Machine-learning estimates, not calculations

R-3 CaSnO₃(10-14)/P4/nmm SnO(001); surrogate r²SCAN+rVV10; work of separation (WoS): 0.49 J m-2
Fd-3m LaNi2(100) on P6/mmm LaGa2(0001); surrogate r²SCAN+rVV10; work of separation (WoS): 2.74 J m-2
Im-3m Nb(111)/Fd-3m Si(100); surrogate r²SCAN+rVV10 (remark: this method failed a lab check: work of separation); work of separation (WoS): 4.34 J m-2
Fm-3m Al(110)/Pnnm CaCl₂(100); surrogate r²SCAN+rVV10 (remark: this method failed a lab check: work of separation); work of separation (WoS): 0.25 J m-2